Machine-learning estimates, not calculations

{"compound": "D022 NbGa3(101) grown on CsCl-type TbZn(100)", "method": "ML-estimated r²SCAN+rVV10", "work of separation [J/m²]": 3.24}